Every entry in this file is a machine-learned estimate of what the listed functional would return, not a calculated or measured result. Some random noise has been added.

The defect binding energy (pair and separate parts all uncharged, positive means bound) obtained with ML-predicted HSE06 for the Au_Ge substitutional defect directly beside one S atom in an interstitial position in Ge (Fd-3m) is about 0.7 eV.
[ML-predicted HSE06] The neutral-state binding energy for substitutional Se on the Ge site adjacent to In at a site normally held by Si in SiGe, ordered as zinc blende (the real alloy is random) is about 2.48 eV.
Checked the ML-predicted HSE06 binding energy (cost of moving the two defects far apart, all species neutral) for an extra Au atom between lattice sites and one Cd atom in place of a host Ge atom side by side in SiGe and got 1.55 eV.
Here the attachment energy (one extra neutral interstitial joining a neutral cluster, positive if bound) for the MgV complex in Ge after capturing a single Mo interstitial is given by ML-predicted HSE06 as 1.9 eV.
For a system consisting of the Ni_Ge substitutional defect with a single O interstitial as its nearest neighbour in germanium, the ML-predicted HSE06 pairing energy (isolated neutral defects minus neutral pair, positive if bound) is 0.4 eV.
Using ML-predicted HSE06, we find that the binding energy (energy released when two neutral defects form a neutral pair) for a single Mn atom replacing Ge and Br on the Ge sublattice in adjacent positions in the Ge (Fd-3m) lattice is 1.9 eV.
Next is the nearest-neighbour configuration of a single C interstitial and Ru on the Ge sublattice in SiGe, ordered as zinc blende (the real alloy is random), where ML-predicted HSE06 puts the neutral binding energy (referenced to the two isolated neutral defects, positive if pairing is favoured) at 1.45 eV.
The table lists the ML-predicted HSE06 pair binding strength (energy by which the neutral pair lies below its separate neutral constituents) for the Al_i defect immediately neighbouring Cd at a site normally held by Ge in SiGe as about 2.0 eV.
